Estimates, from a fitted model

# ML-estimated Debye temperature [kelvins]; ML-estimated thermal conductivity k [W/m·K]
SrPtBi (P6_3/mmc, #194) 175, 11.2
Hg5TeW2O13 200, 0.80
La2P8Ir (P4/mmm) 361, 3.33
ScFeC2 595, 18.3
MnCoCd 295, 15.0
SnCo3Sb 295, 10.3
La12S (R-3m, #166) 154, 5.4
NdAgIn 217, 11.2
O2Cr3As3 320, 5.7
Nb0.5Ru1.5 (P4/mmm, #123) 437, 54
V0.84Ta0.16 322, 20.0
Ti7Cu3Pt8 309, 9.1